Surrogate-model predictions.

With ML-DFT-r2SCAN, we obtain for CoFe₃Ge₄La₂ (C222, #21) a modulus of rigidity of 55 GPa.